Calculated results with some random noise added

1. Si-I, Si vacancy next to a Li atom at an interstitial site: approximate HSE06 (remark: the atom fills the vacancy) +1/0 level relative to the VBM 0.17 eV
2. α-quartz SiO2, 1NN complex of the V_O defect with As on the Si sublattice: approximate HSE06 transition level above valence band (0/-1) 5.11 eV
3. anatase TiO2, complex of a N_O substitution and substitutional N on the O sublattice: approximate HSE06 (remark: a level of N_O–N_O may be missing) +4/+2 charge-state transition energy above the VBM 2.46 eV
4. baddeleyite-type HfO2, F on O's site next to Si on Hf's site: approximate HSE06 +1/0 ionization level above the VBM 4.94 eV
5. bixbyite In2O3, Zn occupying one In site and Hf on the In sublattice on neighbouring sites: approximate HSE06 energy of the +1/0 transition above the valence band top 0.58 eV
6. 4H-SiC, Cl_C-F_i complex: approximate HSE06 thermodynamic 0/-1 level above the valence band 2.95 eV
7. hexagonal La2O3 [P-3m1], first-neighbour pair formed by a vacancy left by a missing La atom and F substituting for O: approximate HSE06 (remark: F_O–v_La can rearrange into a lower defect) -3/-4 charge-state transition energy above the VBM 5.33 eV